Surrogate-model predictions (not calculations).

Q: What does ML-r2SCAN meta-GGA give for crystalline MoNi on amorphous HfSiO4 with 4.5 O/nm² between them (remark: a learned potential made the glass)?
A: The rigid work of separation is 1.61 J m⁻².

Q: What does ML-r2SCAN meta-GGA give for SnZr on amorphous ZrO2 (remark: a learned potential made the glass)?
A: The rigid work of separation is 1.92 J m⁻².

Q: What does ML-r2SCAN meta-GGA give for TcRh/ZrO2 (remark: a learned potential made the glass)?
A: The rigid work of separation is 2.21 J m⁻².

Q: What does ML-r2SCAN meta-GGA give for Zn3Ru/HfO2, with 7 interfacial O atoms per nm² (remark: a learned potential made the glass)?
A: The rigid work of separation is 3.11 J m⁻².